# Surrogate-model predictions for possibly hypothetical materials (not simulated directly)

Q: What does ML-r2SCAN meta-GGA give for Na5Li15Mo4W6O40 [R3, #146]?
A: The energy separation ΔE to the next valence band is 0.001 eV.